A fitted model's guesses (not calculations):

With ML-r²SCAN+rVV10 with HSE06 band edges, we obtain for β-W(111) on top of AgInO2(01-12) (remark: this method failed a lab check) an n-type Schottky barrier of -0.1 eV. With ML-HSE06, we obtain for Sr2AgSbO6 in P21/c, #14 a predicted energy band gap of 2.4 eV. Calculations on SrMg2Bi2 in C2/m, #12 with ML-r²SCAN+rVV10 yield a bulk elastic modulus of 35 GPa. Calculations on Ir(111) on Ga2O3(010) (β-gallia structure) with ML-r²SCAN+rVV10 with HSE06 band edges yield an n-type Schottky barrier of 1.4 eV. With ML-r²SCAN, we obtain for Cs5Si5Pt3Au2 in P4mm, #99 a heat of formation of -0.5 eV atom⁻¹. With ML-r²SCAN, we obtain for K3(Bi12H12)F in R-3m (remark: without LO-TO splitting) a highest Γ-point phonon frequency of 2080 1/cm. Calculations on the Ca3Si4P6(001) surface in P21/m, #11 (from the bulk band edges) with ML-HSE06 yield a valence band maximum below the vacuum level of 5.0 eV. With ML-r²SCAN, we obtain for Co4Sn3As in P-1, #2 a bulk elastic modulus of 119 GPa. With ML-r²SCAN+U and HSE06, we obtain for ScY(BO3)2 in P-1, #2 a static dielectric constant κ of 12. With ML-r²SCAN on a learned potential's paths, we obtain for Sr vacancy (Vac_Sr) diffusion in SrLaZnGaSi2 in Pnnm, #58 (path: the easiest) an activation barrier for hopping of 1.7 eV. With ML-HSE06, we obtain for Ag2AuGa2 in C2/c, #15 a predicted energy band gap of 0.0 eV. Calculations on the Ca2Y9Sb3(001) surface in P4/mmm, #123 with ML-r²SCAN yield a surface energy γ of 0.6 J/m2.